# Learned estimates of DFT results for possibly hypothetical materials

We ran ML-r2SCAN+U on CoMoO6Sr2 (space group #12) (remark: without LO-TO splitting) and found that its top optical phonon is 807 cm-1.